Neural-network predictions for known or invented materials

1. amorphous B oxynitride with 30% N: ML-r2SCAN+rVV10 (remark: a learned potential made the glass) modulus of elasticity in tension 63 GPa
2. melt-quenched amorphous zirconium magnesium tantalum silicon oxide (Mg/(Zr+Mg+Ta+Si) = 0.26, Ta/(Zr+Mg+Ta+Si) = 0.2, Si/(Zr+Mg+Ta+Si) = 0.12): ML-r2SCAN+rVV10 (remark: a learned potential made the glass) modulus of elasticity in tension 117 GPa
3. melt-quenched amorphous titanium niobium lanthanum oxide (Nb/(Ti+Nb+La) = 0.34, La/(Ti+Nb+La) = 0.29): ML-r2SCAN+rVV10 (remark: a learned potential made the glass) modulus of elasticity in tension 90 GPa
4. melt-quenched amorphous B-In-O (cation ratio B:In = 66:34): ML-r2SCAN+rVV10 (remark: a learned potential made the glass) modulus of elasticity in tension 72 GPa
5. amorphous As58Zr37B5 oxynitride with 32% N: ML-r2SCAN+rVV10 (remark: a learned potential made the glass) modulus of elasticity in tension 90 GPa
6. melt-quenched amorphous Hf-Si-Zr-O (cation ratio Hf:Si:Zr = 51:39:10): ML-r2SCAN+rVV10 (remark: a learned potential made the glass) modulus of elasticity in tension 105 GPa
7. melt-quenched amorphous tungsten tantalum oxide (Ta/(W+Ta) = 0.32): ML-r2SCAN+rVV10 (remark: a learned potential made the glass) modulus of elasticity in tension 47.6 GPa
8. melt-quenched amorphous niobium silicon oxide (Si/(Nb+Si) = 0.27): ML-r2SCAN+rVV10 (remark: a learned potential made the glass) modulus of elasticity in tension 61 GPa